Properties predicted by machine learning for known or invented materials (not calculations):

Y3Mn4Ag2GeS13 (Pca2_1) by ML-DFT (r2SCAN) => K_0 67 GPa
AlTi2Sb3 (Pnma) by ML-r2SCAN+rVV10 => predicted band gap 0.0 eV
ErFe2B2 (I4/mmm) by ML-DFT-PBEsol => electrical resistivity at 300 K 22 μΩ-cm
PtTe2 monolayer in contact with 1T-TaS2 by ML-r2SCAN+rVV10 => unrelaxed work of separation W_sep 0.3 J/m2
HfZrV3Mo (R-3m) by ML-DFT (r2SCAN) => electrical resistivity at 300 K 110 μΩ-cm
MoTe2 monolayer in contact with Ag(111) by ML-r2SCAN+rVV10 => unrelaxed work of separation W_sep 0.8 J/m2
HfZrMo2N4 (Cm) by ML-DFT (r2SCAN) => predicted band gap 0.0 eV
glassy Te50Ga38Sb9Si3 by ML-hybrid DFT (HSE06) (remark: a learned potential made the glass) => predicted bandgap without tail states 1.7 eV
Sc3Ti3Ge7PC2 (Cmcm), (111) surface by ML-DFT (r2SCAN) => work function 4.2 eV
interface of LaAlxIn1−xO3 (x = 0.25) with BaxPb1−xTiO3 (x = 0.5) on KNbO3(001) by an ML model of a dielectric-dependent hybrid with spin–orbit coupling (remark: this method failed a lab check) => VBO (LaAl0.25In0.75O3 relative to Ba0.5Pb0.5TiO3) -0.7 eV
Sn3W2O12 (Pbcn) by ML-DFT (r2SCAN) => static ε_r 8
SrPt4Ag (F-43m), (110) slab by ML-RPBE => RPBE adsorption energy of H -0.6 eV
C24H26N4O4 (P-1), (010) slab by ML-RPBE => RPBE adsorption energy of O 2.2 eV
interface of Si1−xGex (x = 0.125) with Si on Si0.5Ge0.5(001) by ML-HSE06 with spin–orbit coupling (remark: this method failed a lab check) => VBO (Si0.875Ge0.125 relative to Si) 0.1 eV
TaNi3(010) (Pmmn)/Er(10-10) (P6_3/mmc) junction, fit 2 by ML-r2SCAN+rVV10 (remark: this method failed a lab check) => work of separation 4.3 J/m2
Al(001) on an anti-rutile-structured Ti2N(111) substrate by ML-r2SCAN+rVV10 (remark: this method failed a lab check) => work of separation 2.4 J/m2
SrHBr(001) (P4/nmm)/InP(110) (F-43m) junction by ML-r2SCAN+rVV10 with HSE06 band edges => VBO (SrHBr relative to InP) -1.6 eV
As2O3 (C2/c), (001) slab by ML-r2SCAN+rVV10 => valence band maximum below the vacuum level 6.1 eV
PdTiRh2Cu2Al2 (P-4m2) by ML-DFT (r2SCAN) => K_0 188 GPa
Pm-3m AuZn(100) on Pnma SrSnO3(010), fit 2 by ML-r2SCAN+rVV10 with HSE06 band edges (remark: this method failed a lab check) => n-SBH 0.4 eV
Sc3In3Ir2Pt3Rh (I-4m2), (116) surface by ML-RPBE => RPBE adsorption energy of N -0.3 eV
Li3SiF7 (Cm) by ML-hybrid DFT (HSE06) => ion-clamped dielectric constant 1.9
Ti2Al2Ge6O19 (R-3) by ML-hybrid DFT (HSE06) => formation energy per atom -2.2 eV atom⁻¹
amorphous Si81Mg19 oxynitride with 9% N by ML-r2SCAN with HSE06's shift (remark: a learned potential made the glass; this method failed a lab check) => predicted optical gap E_opt from Tauc extrapolation 6.2 eV
Ca3LaP3 (P2_13), La diffusing interstitially, ion charge: 3, path: the easiest by ML-r2SCAN on a learned potential's paths => activation energy for migration 0.9 eV
Zn3Cr2F12 (P4_2/mnm) by ML-hybrid DFT (HSE06) => predicted band gap 5.4 eV
Fe2AlSe4 (P-3m1), (01-15) surface by ML-RPBE => RPBE adsorption energy of H 0.0 eV
PdIn on β-Ga2O3(100) by ML-r2SCAN with HSE06 band edges (remark: this method failed a lab check) => n-SBH 0.5 eV
Ge3As2Te2Se4 (R-3m) by ML-r2SCAN+rVV10 => m_h* 0.20 m0
Mg2Hf3N (R3m) by ML-DFT (r2SCAN) => predicted band gap 0.0 eV
Mg2IrSi2 (I4mm) by ML-DFT (r2SCAN) => plasma energy 4.0 eV
SiC(110) (F-43m)/CaMoO4(001) (I4_1/a) junction, fit 3 by ML-r2SCAN+rVV10 with HSE06 band edges => VBO (SiC relative to CaMoO4) 2.9 eV